Estimates, from a fitted model

# ML-estimated lattice constant a [Å]; ML-estimated average atomic volume [Å³]; ML-estimated characteristic Debye temperature [kelvin]; ML-estimated ΔH_f [eV atom⁻¹]; ML-estimated total thermal conductivity [W/(cm K)]
KZnGe (P4/nmm, No. 129): 4.52 26 244 -0.21 0.080
Er3Ni29Ge4B10 (P4/nmm, No. 129): 10.1 10.9 400 -0.43 0.11
P31m Na6Li5Pb2: 8.5 26 211 -0.25 0.16
P-3m1 Bi4Te3.8Rh0.2PbS3: 4.16 30 160 -0.29 0.0071
K9SbTe6 (I4/mcm, No. 140): 12.0 40 146 -1.0 0.0066
Tb5Se2 (I4/mmm, No. 139): 4.90 27 219 -1.2 0.053
R3m TbH3Te3O6: 8.3 14.4 247 -1.4 0.016
Mn6Ge7Pd16 (Fm-3m, No. 225): 7.4 14.8 220 -0.50 0.14